Formula & Method & Remark & Result \\
\hline
β-(AlxGa1−x)2O3 (x = 0.625)/β-(AlxGa1−x)2O3 (x = 0.75) heterojunction, coherently strained to (010)-oriented β-Al0.5In0.25Ga1.25O3 & an ML model of a dielectric-dependent hybrid + spin-orbit coupling & this method failed a lab check & electron barrier from the first layer into the second 0.2 eV \\
trigonal SrMg2Sb2(10-11)/tetragonal Ba2ZrO4(001) heterointerface & ML-r2SCAN+rVV10 with HSE06 band edges & - & valence offset (film less substrate) 3.2 eV \\